Estimated by a model fitted to DFT

* quartz (silicon dioxide) (P3_221, trigonal), Zr–As complex (Zr_Si–As_O): surrogate HSE06 hybrid DFT (remark: shallow levels aren't counted) ε(+2/+1) − E_v 1.64 eV
* monoclinic hafnia, Si–P complex (Si_O–P_Hf): ML-predicted HSE06 hybrid DFT (remark: shallow levels aren't counted) ε(-3/-5) − E_v 5.56 eV
* monoclinic gallium(III) oxide, N–Si complex (N_i–Si_Ga): estimated HSE06 hybrid DFT (remark: shallow levels aren't counted) ε(+1/0) − E_v 2.27 eV
* alpha-aluminum oxide (R-3c, rhombohedral), Mn–Cr complex (Mn_i–Cr_i): surrogate HSE06 hybrid DFT (remark: shallow levels aren't counted) ε(+6/+5) − E_v 0.79 eV
* Cu2O (Pn-3m), Hf on Cu's site next to Y on Cu's site: ML-HSE06 hybrid DFT (remark: shallow levels aren't counted) ε(+2/+1) − E_v 0.9 eV
* zinc(II) selenide, vacancy–Lu complex (V_Se–Lu_Zn): surrogate HSE06 hybrid DFT (remark: shallow levels aren't counted) ε(+3/+1) − E_v 0.82 eV
* 4H-silicon carbide, vanadium on the Si site paired with Be on the Si site: estimated HSE06 hybrid DFT (remark: shallow levels aren't counted) ε(-2/-3) − E_v 3.12 eV
* h-boron nitride (P6_3/mmc, hexagonal), Ni–Mn complex (Ni_i–Mn_i): ML-predicted HSE06 hybrid DFT (remark: shallow levels aren't counted) ε(0/-1) − E_v 4.56 eV
* zinc-blende ZnS (F-43m), Na on Zn's site next to Sn on Zn's site: surrogate HSE06 hybrid DFT (remark: shallow levels aren't counted) ε(+1/-1) − E_v 2.34 eV
* wurtzite ZnO (P63mc), Mg on Zn's site next to Sb on Zn's site: surrogate HSE06 hybrid DFT (remark: shallow levels aren't counted) ε(+2/+1) − E_v 1.68 eV
* bixbyite In2O3 (Ia-3), Zn on In's site next to interstitial N: estimated HSE06 hybrid DFT (remark: shallow levels aren't counted) ε(+2/+1) − E_v 0.96 eV
* diamond cubic Si (Fd-3m), In on Si's site next to Mg on Si's site: surrogate HSE06 hybrid DFT (remark: shallow levels aren't counted) ε(0/-1) − E_v 0.56 eV
* wurtzite GaN (P63mc), As on Ga's site next to interstitial O: ML-estimated HSE06 hybrid DFT (remark: shallow levels aren't counted) ε(+2/0) − E_v 1.55 eV
* monoclinic IGZO (P2/m, monoclinic), Sr–Ca complex (Sr_Zn–Ca_Ga), modeled as an ordered alloy: surrogate HSE06 hybrid DFT (remark: shallow levels aren't counted) ε(0/-1) − E_v 0.68 eV
* rutile stannic oxide, Fe–C complex (Fe_Sn–C_Sn): ML-HSE06 hybrid DFT (remark: shallow levels aren't counted) ε(+2/+1) − E_v 0.57 eV
* gallium(III) arsenide, Li–Ge complex (Li_i–Ge_Ga): surrogate HSE06 hybrid DFT (remark: shallow levels aren't counted) ε(+2/0) − E_v 1.21 eV